These calculated values have been blurred a little, so none is exact

approximate r²SCAN run on orthorhombic yttrium(III) fluoride (#62), Al interstitial migration, triply positive finished: ΔE_m ([0 1 0] direction) = 2.4 eV
approximate HSE run on diamond cubic elemental silicon (#227), C_Si-S_Si associate finished: (+1/0) donor level above the valence band = 0.6 eV
approximate r²SCAN run on corundum aluminum(III) oxide (#167), Ge interstitial migration, net charge 0 finished: migration barrier within the (0 0 1) plane = 2.43 eV
approximate HSE run on diamond (carbon), Mg_C-Si_C associate finished: (-1/-2) double acceptor level below the conduction band = 0.63 eV